Estimates, from a fitted model

For each compound: ML-estimated static dielectric constant ε_s; ML-estimated formation enthalpy [eV per atom]
Te6I2Se11 (space group P21/m) = 33.5 0.00
BaBrCl = 8.0 -2.83
HTa0.5Nb0.5O3 = 41.1 -2.39
Cu3 Hg2 Se3 Te3 Zn1 = 15.8 -0.27
PbC0.9N0.1O3 = 22.2 -1.37
Dy1 H3 = 16.1 -0.63
Fe2.28Ge0.72O4 = 13.3 -1.72
Al1 O4 V1 = 8.3 -2.80
Ba2 Fe6 O20 Se3 = 12.3 -1.66
Cd0.98Mg0.02As2 = 17.2 -0.09
Ca0.84Ba1.16TbTaCe0.018O6.036 = 31.2 -3.50
Ba2HoNbCe0.0169La0.0011O6.036 = 39.8 -3.44
Pb0.19Ni0.81F2 = 7.1 -2.26
Sr0.1Ba1.9InNbMo0.02O6.06 = 31.7 -2.93
Bi1 Dy3 O6 = 19.3 -3.17
Cu1 Li1 O4 P1 = 7.4 -2.15